Machine-learning estimates, not calculations

| crystal | method | work of separation [J/m²] |
|---|---|---|
| cubic LaZn(110)/cubic LuS(100) junction | ML-estimated r2SCAN+rVV10 | 1.27 |